Estimated by a model fitted to DFT

Compound & Space group & Case & Method & Remark & Result \\
\hline
SiGe & F-43m & S interstitial with charge +2, ordered zinc-blende & ML-predicted HSE06 & - & migration barrier 1.37 eV \\
diamond cubic Si & Fd-3m & F interstitial next to a Mn interstitial & ML-estimated HSE06 & - & binding energy (positive if they attract) (Fermi level at the conduction band's bottom) 1.12 eV \\
zinc-blende InP & F-43m & substitutional Hf on the In sublattice paired with O replacing a P atom & ML-estimated HSE06 & - & equilibrium binding energy at the valence band's top -0.11 eV \\
β-Ga2O3 & - & nearest-neighbor pair of a Ta atom occupying a Ga site and a F atom occupying an O site & estimated HSE06 & - & fixed-charge binding energy (q = +2) -0.56 eV \\
monoclinic HfO2 & - & P on Hf's site next to interstitial Cu & surrogate HSE06 & - & energy released by the reaction P_Hf(-1) + Cu_i(+1) → P_Hf–Cu_i(0) 1.62 eV \\
zinc-blende GaAs & - & interstitial N beside a Si_Ga substitution & surrogate HSE06 & - & binding energy, neutral complex from neutral partners 1.61 eV \\
4H-SiC & - & Mo_C-V_C pair [+3] & ML-estimated r2SCAN & - & long-range migration barrier 5.29 eV \\
CuAu-I ordered InGaAs2 & P-4m2 & nearest-neighbour configuration of the C_As substitutional defect and Fe at a site normally held by Ga, an ordered alloy & estimated HSE06 & shallow levels aren't counted & (0/-1) level measured from the valence band maximum 0.05 eV \\
diamond & - & interstitial K next to one O atom in place of a host C atom & ML-HSE06 & - & stabilization energy of the pair in O_C(0) + K_i(+1) → O_C–K_i(+1) 1.66 eV \\
anatase (TiO2) & - & Cl_O-F_O complex & ML-predicted HSE06 & shallow levels aren't counted & +8/+4 level below the conduction band minimum 2.97 eV \\
wurtzite GaN & P63mc & P_Ga-Ga_i complex & ML-predicted HSE06 & - & binding energy (positive if they attract) (P_Ga(0) + Ga_i(+1) + e⁻ → P_Ga–Ga_i(0)) 2.38 eV \\
Y3Al5O12 & Ia-3d & diffusing As interstitials, q = +1, garnet & estimated HSE06 & - & diffusion barrier 0.79 eV \\